Estimated by a model fitted to DFT

- CuZn(110)/hafnium silicate (100): ML-predicted r²SCAN+rVV10 (remark: this method failed a lab check: a work of adhesion's change between two substrates) work of separation (WoS) 0.82 J/m^2
- hexagonal carbon(0001)/orthorhombic magnesium silicon nitride (120) junction: ML-predicted r²SCAN+rVV10 (remark: this method failed a lab check: work of separation) work of interfacial separation 0.45 J/m^2
- rhombohedral diyttrium carbide (101̄4)/cubic nickel monoaluminide (110) junction: ML-predicted r²SCAN+rVV10 work of interfacial separation 2.24 J/m^2
- tetragonal zirconium silicon sulfide (001)/hexagonal titanium(101̄0) junction: ML-predicted r²SCAN+rVV10 work of interfacial separation 2.69 J/m^2
- tetragonal Mn₂Au(001)/cubic LaZn(100) junction: ML-predicted r²SCAN+rVV10 work of interfacial separation 2.7 J/m^2
- tetragonal zinc cyanamide (110)/monoclinic AlWO₄(201̄) junction: ML-predicted r²SCAN+rVV10 work of interfacial separation 1.02 J/m^2
- Pmmn Cu3Ge(001) on Fm-3m KH(100): ML-predicted r²SCAN+rVV10 (remark: this method failed a lab check: work of separation) work of interfacial separation 0.85 J/m^2
- Fm-3m NdTe(100) on Fm-3m HfB12(111): ML-predicted r²SCAN+rVV10 work of interfacial separation 2.28 J/m^2
- P-3m1 Ta2C(01-11) on P63/mmc TaS2(0001): ML-predicted r²SCAN+rVV10 work of interfacial separation 2.22 J/m^2
- fcc nickel(111)/hexagonal zinc oxide (101̄0) junction: ML-predicted r²SCAN+rVV10 (remark: this method failed a lab check: work of separation) work of interfacial separation 1.8 J/m^2
- monoclinic titanium monoxide (201)/L12 NbRh₃(100) junction: ML-predicted r²SCAN+rVV10 work of interfacial separation 3.59 J/m^2
- Fm-3m BaF2(111) on Cmcm AgCuS(001): ML-predicted r²SCAN+rVV10 work of interfacial separation 0.56 J/m^2
- copper(001)/Mo-terminated trimolybdenum silicide (110): ML-predicted r²SCAN+rVV10 (remark: this method has passed no lab check, and failed one on pairs that react) work of separation (WoS) 3.93 J/m^2
- I4/mmm WSi2(001) on P21/c Pt5Se4(001): ML-predicted r²SCAN+rVV10 work of interfacial separation 2.05 J/m^2
- hexagonal Zr₅Al₃C(101̄1)/bcc vanadium(110) junction: ML-predicted r²SCAN+rVV10 work of interfacial separation 3.79 J/m^2
- R-3c GaF3(01-12) on Pnma Sr3GeO(010): ML-predicted r²SCAN+rVV10 work of interfacial separation 2.32 J/m^2